Throughout this document, values are a machine-learned model's estimates of what the named functional would produce, not calculations or measurements. Some random noise has been added.

The binding energy of the complex for neutral pair from neutral constituents (energy cost of separating the pair) that ML-HSE06 assigns to a pair made of F at an interstitial site and O at an interstitial site in zinc-blende Si0.5Ge0.5 (an ordered alloy) is 0.7 eV.
Note on the RhSi/Si(110) heterointerface hosting Se on a host lattice site (remark: an idealized interface): solute segregation energy (energy with the dopant at its preferred interface site less that with it in the semiconductor) with ML-r2SCAN is -2.1 eV.
In the ML-r2SCAN description of one Sc atom in an interstitial position at the plane of contact between TiNi (relaxed from COD 9010010) and SiGe(110) (remark: an idealized interface), the dopant segregation energy (positive if the dopant prefers the semiconductor interior to every interface site) is about -3.43 eV.
Q: What is the ML-HSE06 binding energy (neutral defects, positive = bound) for Mg substituting for Ge adjacent to a B interstitial (Mg_Ge–B_i) in zinc-blende SiGe (compositionally ordered alloy)? A: 4.0 eV.
At the ML-HSE06 level, the total vacancy-dopant binding energy for a monovacancy with three N and one Zn substituted in its first shell in Ge (remark: all defects neutral) is 5.84 eV.
The entry for one Al atom adsorbed on the sheet directly beside F at a site normally held by Se in monolayer MoSe2 records the ML-HSE06 pair stabilization energy (energy saved by combining two neutral defects into a neutral complex) as 1.5 eV.
Method: ML-r2SCAN; property: segregation energy per dopant atom; structure: the Nb3Ga2/Si(110) heterointerface hosting Bi substituting for Si (remark: an idealized interface); value: -1.1 eV.
Estimated E_bind for neutral defects (> 0 is attractive) for a defect pair of interstitial Ni and F on a lattice site in silicon-I (ML-HSE06): about 2.00 eV.
